Rough figures, taken from calculations and perturbed at random.

Estimated metastable E(5+/4+) - E_VBM for a C–P defect pair (C_Ga–P_N) in hexagonal gallium(III) nitride (remark: C_Ga–P_N(+5) may not be converged; C_Ga–P_N can rearrange into a lower defect) (approximate HSE06): about 1.23 eV.
For the metastable E(-/2-) - E_VBM of N on O's site next to N on O's site in ZrSiO4 (I41/amd), approximate HSE06 yields 2.8 eV.
The entry for Ga on Si's site next to N on O's site in alpha-quartz SiO2 (P3221) records the approximate HSE06 metastable E(2+/+) - E_VBM as about 0.9 eV.
Approximate r²SCAN predicts the metastable E(0/-) - E_VBM for a Ti–N defect pair (Ti_Hf–N_i) in m-hafnia (remark: Ti_Hf–N_i can rearrange into a lower defect) to be about 1.66 eV.
In the case of a Ge–Hf defect pair (Ge_La–Hf_La) in A-type lanthana (remark: the host may rearrange around Ge_La–Hf_La(-2)), the metastable E(-/2-) - E_VBM from approximate HSE06 is about 3.92 eV.
For an Al–vacancy defect pair (Al_Si–V_O) in quartz (silicon dioxide) (P3221, no. 154), we find the approximate r²SCAN metastable E(+/0) - E_VBM to be about 3.7 eV.
The short answer is that the approximate r²SCAN metastable E(+/0) - E_VBM for a Ca–N defect pair (Ca_Ga–N_O) in beta-gallium(III) oxide (C2/m, no. 12) (remark: Ca_Ga–N_O(+1) has rearranged away from the named sites; the host may rearrange around Ca_Ga–N_O(+1)) is about 1.71 eV.
